Estimated by a model fitted to DFT

crystal  space group  case  functional  remark  result
4H-SiC  -  complex of Mg at a Si site and Pt on the C site  ML-predicted HSE06  -  binding energy (positive if they attract) (Mg_Si(-2) + Pt_C(0) → Mg_Si–Pt_C(-2)) 1.04 eV
monoclinic HfO2  P21/c  one B atom in place of a host Hf atom next to an interstitial Ni atom  estimated HSE06  shallow levels aren't counted  transition level above valence band (+3/+2) 0.29 eV
θ-Al2O3  -  nearest-neighbor pair of a chlorine atom at an interstitial site and a C_O substitution  ML-predicted HSE06  -  binding energy with pair and constituents neutral 1.73 eV